Machine-learning estimates, not calculations

Pd (111)/BeO (11$\bar{2}$0) (wurtzite type) by estimated r²SCAN+rVV10 (remark: this method failed a lab check: a work of adhesion's change between two substrates) => work of interfacial separation per unit area 0.95 J/m²
film of rhombohedral Ni$_{3}$Se$_{2}$ (10$\bar{1}$1) on fcc Al (111) by estimated r²SCAN+rVV10 => interface separation energy 1.46 J/m²
Tl(0001) on W2B(101) (CuAl2 structure) by estimated r²SCAN+rVV10 (remark: this method has passed no lab check, and failed one on pairs that react) => work of interfacial separation per unit area 2.03 J/m²
Fe (110)/NbB (111) (CrB type) by estimated r²SCAN+rVV10 (remark: this method has passed no lab check, and failed one on pairs that react) => work of interfacial separation per unit area 4.55 J/m²
film of tetragonal PdHg (111) on monoclinic SrBi$_{2}$O$_{4}$ (100) by estimated r²SCAN+rVV10 (remark: this method failed a lab check: work of separation) => interface separation energy 0.69 J/m²
film of η′-Cu$_{6}$Sn$_{5}$ (001) on cubic YbHg (100) by estimated r²SCAN+rVV10 => interface separation energy 2.33 J/m²
film of ZrSi2-type HfGe$_{2}$ (001) on cubic GaP (110) by estimated r²SCAN+rVV10 (remark: this method failed a lab check: work of separation) => interface separation energy 1.1 J/m²
R-3c AlF3(01-12) on P4/nmm BaHCl(001) by estimated r²SCAN+rVV10 => interface separation energy 0.36 J/m²
R-3 NaBiO3(0001) on F-43m ZnS(110) by estimated r²SCAN+rVV10 => interface separation energy 0.26 J/m²
I4/m Ta4N5(001) on P63/mmc Zn(0001) by estimated r²SCAN+rVV10 => interface separation energy 1.31 J/m²
film of monoclinic Pt$_{3}$Si (10$\bar{1}$) on rhombohedral FeBO$_{3}$ (10$\bar{1}$1) by estimated r²SCAN+rVV10 (remark: this method failed a lab check: work of separation) => interface separation energy 1.29 J/m²
film of hexagonal NbSe$_{2}$ (0001) on CaFe2O4-type SrY$_{2}$O$_{4}$ (100) by estimated r²SCAN+rVV10 (remark: this method failed a lab check: work of separation) => interface separation energy 0.58 J/m²
film of hexagonal Tm (0001) on cubic CoGa (110) by estimated r²SCAN+rVV10 => interface separation energy 3.49 J/m²
film of CsCl-type YbIn (110) on cubic ZrMo$_{2}$ (111) by estimated r²SCAN+rVV10 => interface separation energy 3.23 J/m²
R-3m CaCN2(11-20) on Fm-3m RbF(100) by estimated r²SCAN+rVV10 => interface separation energy 0.56 J/m²
Pm-3n Mo3Ga(110) on P3121 AlAsO4(10-12) by estimated r²SCAN+rVV10 (remark: this method failed a lab check: work of separation) => interface separation energy 3.41 J/m²
film of hexagonal LiPd (10$\bar{1}$1) on scheelite-type CaZnF$_{4}$ (101) by estimated r²SCAN+rVV10 (remark: this method failed a lab check: work of separation) => interface separation energy 1.98 J/m²
Sr (001)/N-terminated MoN (11$\bar{2}$0) (δ-MoN type) by estimated r²SCAN+rVV10 (remark: this method has passed no lab check, and failed one on pairs that react) => work of interfacial separation per unit area 2.12 J/m²
film of B2 ErMg (110) on hexagonal Ta$_{3}$AlC$_{2}$ (0001) by estimated r²SCAN+rVV10 => interface separation energy 3.38 J/m²
P63/mmc MoS2(0001) on R-3 NiTiO3(0001) by estimated r²SCAN+rVV10 => interface separation energy 0.64 J/m²
film of L12 CuAu$_{3}$ (111) on tetragonal MoO$_{2}$ (100) by estimated r²SCAN+rVV10 => interface separation energy 0.87 J/m²
P6222 TaGe2(0001) on R-3m RbHoSe2(0001) by estimated r²SCAN+rVV10 (remark: this method failed a lab check: work of separation) => interface separation energy 0.33 J/m²
film of rhombohedral B (11$\bar{2}$0) on trigonal CaMg$_{2}$As$_{2}$ (10$\bar{1}$1) by estimated r²SCAN+rVV10 => interface separation energy 1.34 J/m²
film of L12 NbIr$_{3}$ (110) on hexagonal Ta$_{4}$AlC$_{3}$ (0001) by estimated r²SCAN+rVV10 => interface separation energy 6.25 J/m²